Machine-learning estimates, not calculations

{"formula": "diamond-cubic Ge", "case": "Cu_i-Li_i complex", "xc": "estimated HSE06", "remark": "shallow levels aren't counted", "E(2+/0) - E_VBM [eV]": 0.64}
{"formula": "h-BN", "case": "Br_N-V_B complex", "xc": "ML-HSE06", "binding energy of the complex (energy cost of separating the pair) for (Br_N-V_B)^{1-} from Br_N^{0} + V_B^{1-} [eV]": 7.04}
{"formula": "alpha-SnO", "case": "In_Sn-S_O complex", "xc": "ML-predicted HSE06", "binding energy of the complex (energy cost of separating the pair) for Fermi level at the conduction band minimum [eV]": 0.01}
{"formula": "2H-MoS2", "sg": "P63/mmc, hexagonal", "case": "Sc_Mo-N_i complex", "xc": "surrogate HSE06", "binding energy of the complex (energy cost of separating the pair) for (Sc_Mo-N_i)^{1-} from Sc_Mo^{1-} + N_i^{0} [eV]": 1.21}